Every entry in this file is a machine-learned estimate of what the listed functional would return, not a calculated or measured result. Some random noise has been added.

Next is a layer of Au(111) on a substrate of YVO₄(100) with S at a dose of 7.9e14 cm^-2 sandwiched between them (remark: not checked against measurements), where ML-predicted r²SCAN puts the interfacial work of separation (both surfaces relaxed, impurity retained by the one that binds it more strongly) at about 0.1 J m⁻².
The ML-predicted r²SCAN result for the interface segregation energy (referenced to the dopant inside the semiconductor, negative if the best interface site attracts it) of an interstitial Mo atom at the Ge(001) face beneath a layer of Ti (remark: an idealized interface) is -3.6 eV.
For a system consisting of the Sᵢ-Mn_Ge complex in zinc-blende SiGe (chemically ordered alloy), the ML-predicted HSE complex binding energy (neutral pair from neutral constituents, > 0 is attractive) is 1.74 eV.
Modelling a vacancy with one Sn and two Ga on neighbouring lattice sites in diamond-cubic Ge (Fd-3m) with ML-predicted HSE, one finds that the vacancy-dopant cluster binding energy (amount by which the neutral cluster lies below all its isolated neutral parts) is about 1.7 eV.
For the bulk-to-interface transfer energy (dopant energy at the best interface site minus that in the semiconductor) for amorphous Tm₀.₇Al₀.₃O₀.₉₁N₀.₃₉ on SiGe₃(001) with one Zr atom in an interstitial position at the interface (remark: an idealized interface; a learned potential made the glass), the ML-predicted r²SCAN value is -6.8 eV.
Going by ML-predicted HSE, the trapping energy (energy released when the neutral cluster binds one more neutral interstitial) for an interstitial Au atom added to the vacancy-dopant cluster Sb2V in α-Ge should be about 3.41 eV.
Estimated binding energy (positive if they attract) (between neutral defects) for interstitial Ti next to interstitial W in Cu2O (Pn-3m) (ML-predicted HSE): about 1.22 eV.
According to ML-predicted HSE, the association energy (positive if bound) for neutral defects for Bi on Ge's site next to Te on Ge's site in diamond-cubic Ge (Fd-3m) equals 0.3 eV.
We report the ML-predicted r²SCAN best-site segregation energy for ScAs (rock salt) on Si(001) with Se occupying one Si site at the interface (remark: an idealized interface) as -1.9 eV.
When CuZn(110) on GaN(101̄0) with 13.2 atoms of Cl per square nanometre trapped beneath the film (remark: this method failed its lab check) is treated with ML-predicted r2SCAN+rVV10, the relaxed separation work (lower of the values for leaving the impurity on the film or on the substrate) is 1.3 J m⁻².
The binding energy (positive if they attract) (between neutral defects) obtained with ML-predicted HSE for B on Si's site next to In on Ge's site in zinc-blende SiGe (F-43m, an ordered alloy) is 0.29 eV.
